bismuth arsenide, ML-estimated elastic constant C44: 26 GPa (RT)